Throughout this document, values are a machine-learned model's estimates of what the named functional would produce, not calculations or measurements. Some random noise has been added.

This section concerns the Ag(111)/Ta-terminated tungsten carbide-type TaN(10-11) stack with 9.8 atoms/nm² of Ti between the layers (remark: not checked against measurements), whose relaxed interfacial work of separation in surrogate r2SCAN meta-GGA is 2.6 J m-2.
When the Au(111)-on-BaWO4(001) interface carrying 2.1e14 atoms/cm² of S (remark: not checked against measurements) is treated with surrogate r2SCAN meta-GGA, the work of separation (relaxed, with the impurity staying on whichever surface gives the lower energy) is 0.03 J m-2.
Evaluating the interfacial work of separation for Cu(111) on TaN-terminated ε-TaN-type TaN(11-21) with 2.9e14 F atoms per square centimetre between them (remark: this method has passed no lab check, and failed one on pairs that react) with surrogate r2SCAN+rVV10 gives about 1.53 J m-2.
For the film-substrate work of separation (including relaxation, with the impurity remaining on the surface where it is more stable) of Au(111) deposited over a sheet density of 3.5e14 H atoms per cm² on SnO2(110) (remark: this method failed a lab check: a work of adhesion's change between two substrates), surrogate r2SCAN+rVV10 yields 0.4 J m-2.
In surrogate r2SCAN meta-GGA, the relaxed work of separation associated with a layer of CuZn(110) on a substrate of CoSi(110) with 12.0 atoms of C per square nanometre sandwiched between them (remark: not checked against measurements) is 1.51 J m-2.
With exchange and correlation described by surrogate r2SCAN+rVV10, the relaxed adhesion energy (work per area to split the interface, minimized over which surface keeps the impurity) for Bi(0001) on Ta-terminated Ta2AlC(0001) with an amount of N equivalent to 0.86 ML trapped beneath the film (remark: this method has passed no lab check, and failed one on pairs that react) is about 1.1 J m-2.
The surrogate r2SCAN+rVV10 functional places the work of adhesion (energy per area to part the interface into relaxed surfaces, leaving the impurity where the energy is lower) for an overlayer of TiN(001) on Ta3N5(110) with an amount of C equivalent to 0.15 ML at the buried interface (remark: this method failed its lab check) at 1.3 J m-2.
If surrogate r2SCAN+rVV10 is used for the Al(111)-on-TiSi-terminated Ti5Si3(0001) interface carrying S at a dose of 1.3e15 cm^-2 (remark: this method has passed no lab check, and failed one on pairs that react), the resulting relaxed work of separation (impurity left on the energetically preferred surface) is 2.42 J m-2.
Going by surrogate r2SCAN+rVV10, the work of separation (relaxed separated slabs minus the joined interface, per unit area, with the impurity on its preferred side) for CuZn(110) bonded to MgO(110) with O at 0.42 monolayer coverage in between (remark: this method failed a lab check: a work of adhesion's change between two substrates) should be 2.9 J m-2.
Note on NbN(001) coated with Pd(001), with C at 8.3 atoms per nm² at the boundary (remark: not checked against measurements): relaxed work of separation (cost per unit area of detaching the film, with the impurity on the more favourable face) with surrogate r2SCAN meta-GGA is about 1.00 J m-2.
The surrogate r2SCAN+rVV10 number for the work of separation after relaxation of the NiAl(110)-on-Ta2C(01-11) interface carrying an amount of N equivalent to 2/3 ML (remark: this method has passed no lab check, and failed one on pairs that react) is 2.04 J m-2.
In the case of the NiAl(110)/N-terminated ε-TaN-type TaN(11-21) interface after the addition of 8.6 atoms of P per square nanometre (remark: not checked against measurements), the work of adhesion (energy per area to part the interface into relaxed surfaces, leaving the impurity where the energy is lower) from surrogate r2SCAN meta-GGA is 1.8 J m-2.
In the case of Si-terminated Ti3SiC2(0001) coated with NiAl(110), with an amount of N equivalent to 1/3 ML at the boundary (remark: not checked against measurements), the work of separation (relaxed separated slabs minus the joined interface, per unit area, with the impurity on its preferred side) from surrogate r2SCAN meta-GGA is about 1.7 J m-2.
If you need the interfacial work of separation (both surfaces relaxed, impurity retained by the one that binds it more strongly) for a layer of Cu(111) on a substrate of Zr-terminated ZrB2(0001) with B at an areal density of 6.6 nm^-2 sandwiched between them (remark: not checked against measurements), surrogate r2SCAN meta-GGA gives 4.18 J m-2.
Method: surrogate r2SCAN meta-GGA; property: interfacial work of separation (both surfaces relaxed, impurity retained by the one that binds it more strongly); structure: the Ba(110)/Ta2Si(112) boundary decorated with 8.4 atoms of B per square nanometre (remark: not checked against measurements); value: 1.86 J m-2.
The surrogate r2SCAN+rVV10 prediction for the impurity-modified work of separation of the Na(110)/rock salt-type TaN(001) interface after the addition of 1.3e15 S atoms per square centimetre (remark: this method has passed no lab check, and failed one on pairs that react) is 1.3 J m-2.
In surrogate r2SCAN meta-GGA, the separation energy per unit area (after relaxation, impurity kept on the side that minimizes the energy) associated with an interface holding B at an areal density of 4.7 nm^-2 between Cu(111) and BaO-terminated BaZrO3(001) (remark: not checked against measurements) is 1.78 J m-2.
The value we adopt for the surrogate r2SCAN meta-GGA relaxed film-substrate work of separation of Sc2O3(110) coated with Mo(110), with 2.9e14 N atoms per square centimetre at the boundary (remark: not checked against measurements) is about 1.2 J m-2.
